formula  space group  system  functional  remark  result
cubic C3 Y4  #220  (110) surface, from the bulk band edges  ML-r²SCAN  -  ionization potential 3.2 eV
monoclinic Cl3 Mo1 S2  #14  300 K  ML-r2SCAN+U+rVV10  -  isotopically pure lattice thermal conductivity 1.8 W/(m K)
monoclinic Al1 Cs1 O1 P2 S6  #5  -  ML-r2SCAN+rVV10  -  hole mass 2.7 m_e
KTaO₃/LaY₀.₅Al₀.₅O₃ heterostructure on a (001) LaScO₃ substrate  -  -  an ML model of a dielectric-dependent hybrid with spin–orbit coupling  this method failed a lab check  electron barrier from the first layer into the second 2.9 eV
monoclinic lithium indium phosphate  -  -  ML-r²SCAN  -  mean electron mass 0.6 electron masses
Ti  P4132  dilute Mg solute  ML-r²SCAN  -  heat of solution from its element 0.6 eV
triclinic Li1 Mo6 S8 Y1  #1  (010) surface  ML-r²SCAN  -  surface energy 0.6 J/m²
tetragonal Co1 Sn1 Tb1  #129  -  ML-r²SCAN  -  shear modulus 44 GPa
amorphous Zr45La25Bi15Nb15 oxide  -  -  ML-r²SCAN  a learned potential made the glass  static dielectric constant 25
Y₃Ge₅(001)/Si₂CN₄(100) stack  -  -  ML-r2SCAN+rVV10 with HSE06 band edges  this method failed a lab check  electron barrier 3.1 eV
stack with a mixed oxide of beryllium (50%) and praseodymium (50%) between amorphous SiO₂ and amorphous HfO₂  -  -  ML-r²SCAN  a learned potential made the glass; this method failed a lab check; the HfO2 is largely crystalline  threshold shift -0.33 V
orthorhombic Bi6 Cr4 Hf1  #63  neutral bismuth monovacancy (V_Bi), under bismuth-rich conditions  ML-r²SCAN  -  defect formation energy 1.1 eV